According to ML-r2SCAN, TbIr2Ge2 (113) (P4/nmm, #129) has a specific surface energy of 1.50 J/m2.